Machine-learning estimates, not calculations

With estimated DFT-HSE06, we obtain for Mg on Hf's site next to Si on O's site in HfO2 (Pca21) (remark: shallow levels aren't counted) a (0/-2) charge transition level above the VBM of 3.61 eV.
With ML-estimated DFT-HSE06, we obtain for Ga on Si's site next to interstitial Ni in 4H-SiC (P63mc) a pair binding energy for n-type limit, EF = Ec (positive means attraction) of 0.08 eV.